Estimates only: a machine-learned model predicted what each named method would give, and no value below is a calculation or measurement. Some random noise has been added.

Surrogate hybrid DFT (HSE06) puts the binding energy (positive if they attract) (between neutral defects) for a complex of a Zn-for-Ge substitution and a Ru-for-Si substitution in zincblende SiGe (F-43m, an ordered alloy) at about 0.1 eV.
The surrogate DFT (r2SCAN) number for the segregation energy (dopant energy at the best interface site minus that inside the semiconductor) of Bi at a site normally held by Si at the interface of Si(001) with an overlayer of Y₂O₃ (remark: an idealized interface; a learned potential made the glass) is about -0.3 eV.
In surrogate hybrid DFT (HSE06), the pair binding energy for neutral defects (positive if bound) associated with Au on Zn's site next to interstitial Na in zinc-blende ZnS (F-43m) is 3.88 eV.
Note that the surrogate DFT (r2SCAN) segregation energy (final minus initial energy as the dopant leaves the semiconductor interior for the best interface site) for interstitial Pd at the interface that Si(111) forms with Mo₈P₅ (remark: an idealized interface) is -1.47 eV.
Surrogate hybrid DFT (HSE06) puts the E$_{bind}$ for neutral defects (> 0 is attractive) for a Mn$_{Ti}$-Bi$_{Ti}$ pair in anatase titania at 3.4 eV.
